Compound; Symmetry; Case; Functional; Result
N3 Si2 Y2; C2/m, monoclinic; Nᵢ migration, path: the easiest; ML-r²SCAN on a learned potential's paths; diffusion barrier 1.2 eV
Ca6 Li1 O15 Sb1 W2; C2, monoclinic; -; ML-r²SCAN+U; high-frequency relative permittivity 3.7